Estimated by a model fitted to DFT

Q: What does estimated r2SCAN+rVV10 give for Pm-3m CoGa(110) on Pnma IrGe(001)?
A: The work of separation (WoS) is 2.51 J/m2.

Q: What does estimated r2SCAN+rVV10 give for Pm-3m ZrRh3(100) on Im-3m Mo(100)?
A: The work of separation (WoS) is 5.03 J/m2.